Machine-learning estimates, not calculations

Compound & Symmetry & Case & Functional & Result \\
\hline
alpha-Al2O3 & R-3c & Be on Al's site next to F on O's site & ML-estimated HSE06 & energy released by the reaction Be_Al(-1) + F_O(-1) → Be_Al–F_O(-2) 0.14 eV \\
4H-SiC & P63mc & Co_i-N_i pair & ML-HSE06 & E_B (neutral) 2.37 eV \\
polar orthorhombic HfO2 & - & nearest-neighbour pair of Mg substituting for Hf and a single Sn atom replacing Hf & ML-predicted HSE06 & association energy for Mg_Hf(-2) + Sn_Hf(-2) → Mg_Hf–Sn_Hf(-4) -0.31 eV \\
tetragonal GeO2 & - & complex of Se on the O site and a Zn atom occupying a Ge site & ML-estimated HSE06 & binding energy in the neutral charge state 2.19 eV \\